# Learned estimates of DFT results for possibly hypothetical materials

When Sc3Ni2Ge2As5 (space group No. 188) is calculated with ML-r²SCAN, the reflectance (dip in reflectance) is 47.5 %.
We ran ML-r²SCAN with HSE06 band edges on a native tellurium interstitial (Te_{i}) in CaZn2CdTe4 (space group No. 160) (growth conditions most conducive to defect formation) (remark: further charges may be stable) and found that its formation energy with Fermi level at valence band top (charge +2) is 0.70 eV.
When Ca15Sc2Ga8As3N25 (space group No. 57) is calculated with ML-r²SCAN, the mean sound speed is 4.70 km/s.
When Cs3Ba7Y7As18P3 (space group Pc) is calculated with ML-r²SCAN+rVV10, the vibrational free energy (100 K) is 17.8 meV/atom.
We ran ML-r²SCAN on Ca2Ag3PdHf4 (space group No. 115) and found that its volume is 22.4 Å³ per atom.
When Hf3InFe6Ag (space group C2/m) is calculated with ML-r²SCAN, the predicted band gap with spin-orbit coupling is 0.00 eV.
When NbLiCoRh (space group No. 47) is calculated with ML-r²SCAN, the wavelength (dip in reflectance) is 518 nm.
We ran ML-r²SCAN on Nb6IrSb (space group No. 200) and found that its states at the Fermi level is 1.06 per eV per atom.
We ran ML-r²SCAN on Hf2TiAgC (space group No. 123) and found that its sunlight absorbed by an opaque piece is 51.6 %.
We ran ML-r²SCAN on InBS2 (space group No. 166) and found that its vibrational free energy (600 K) is -115 meV/atom.
We ran ML-r²SCAN shifted to the HSE06 gap on Mg2ZrTiO6 (space group No. 225) and found that its refractive index at 589 nm is 2.11.
We ran ML-r²SCAN+rVV10 with HSE06 band edges on Te vacancy in LaAl3Te6 (space group P2) (in the growth that favours it most) (remark: further charges may be stable) and found that its formation energy with Fermi level at valence band top (charge +2) is 0.64 eV.
When SrPaMoO6 (space group No. 163) is calculated with ML-r²SCAN shifted to the HSE06 gap, the predicted onset above band gap is 0.107 eV.
We ran ML-r²SCAN on ScBSe3 (space group No. 33) and found that its vibrational free energy (600 K) is -126 meV/atom.
We ran ML-r²SCAN on Ca4Zn8In2Ni3Pd3 (space group No. 187) and found that its interband ε2 (5 eV) is 4.28.
When K2Te3Se3O12F2 (space group No. 148) is calculated with ML-r²SCAN shifted to the HSE06 gap, the onset of direct absorption at 10 per μm is 4.82 eV.